Every entry in this file is a machine-learned estimate of what the listed functional would return, not a calculated or measured result. Some random noise has been added.

Based on ML-estimated r2SCAN, the relaxed work of adhesion for a layer of Au(111) on a substrate of fluorite-type CeO2(110) with H at 7.2 atoms per nm² sandwiched between them (remark: not checked against measurements) is estimated at 0.73 J/m².
For an overlayer of In(101) on C-ended ζ-Fe2N-type W2C(110) with 5.0 Cl atoms per square nanometre at the buried interface (remark: this method has passed no lab check, and failed one on pairs that react), the work of adhesion (energy per area to part the interface into relaxed surfaces, leaving the impurity where the energy is lower) expected from ML-estimated r2SCAN+rVV10 is 0.6 J/m2.
Checked the ML-estimated r2SCAN film-substrate work of separation (including relaxation, with the impurity remaining on the surface where it is more stable) for In(101) on X1 oxyorthosilicate-type La2SiO5(-101) with 9.0 O atoms per square nanometre trapped beneath the film (remark: not checked against measurements) and got 0.82 J/m2.
Method: ML-estimated r2SCAN+rVV10; property: impurity-modified work of separation; structure: Ru(0001) on HfO2(-111) (baddeleyite structure) with 6.9e14 O atoms per square centimetre trapped beneath the film (remark: this method failed a lab check: a work of adhesion's change between two substrates); value: 1.5 J/m2.
Applied to RuAl(110) on spinel-type MgAl2O4(001) with 6.9 atoms of F per square nanometre where the two meet (remark: this method failed a lab check: a work of adhesion's change between two substrates), ML-estimated r2SCAN+rVV10 gives the relaxed interfacial work of separation as about 0.6 J/m2.
The work of adhesion (energy per area to part the interface into relaxed surfaces, leaving the impurity where the energy is lower) for the Cu(001)/TaN-ended ε-Fe2N-type Ta2N(-12-11) stack with 11.8 atoms of Mg per square nanometre between the layers (remark: this method has passed no lab check, and failed one on pairs that react), according to ML-estimated r2SCAN+rVV10, is 2.6 J/m2.
When Y-ended YB2(11-21) (aluminium diboride structure) coated with Ba(110), with 5.4 atoms/nm² of H at the boundary (remark: this method has passed no lab check, and failed one on pairs that react) is treated with ML-estimated r2SCAN+rVV10, the relaxed interfacial work of separation is 1.17 J/m².
The relaxed work of separation obtained with ML-estimated r2SCAN+rVV10 for W(110) deposited over 8.2e14 S atoms per square centimetre on Pd2Si(10-11) (Fe2P structure) (remark: this method has passed no lab check, and failed one on pairs that react) is 0.75 J/m2.
We report the ML-estimated r2SCAN relaxed separation work (lower of the values for leaving the impurity on the film or on the substrate) for Sb(0001) in contact with fluorite-type CoSi2(110) across an interface containing Mg at an areal density of 10.0 nm^-2 (remark: not checked against measurements) as 1.1 J/m².
